Estimates for ideal, clean interfaces

* Fm-3m Ir₂P(100) on top of P6/mmm VB₂(10-11): estimated r²SCAN+rVV10 ideal work of separation 5.02 J/m2
* Cmc2₁ K₂S₃(110) on top of Pnma Li₃PO₄(100): estimated r²SCAN+rVV10 ideal work of separation 0.32 J/m2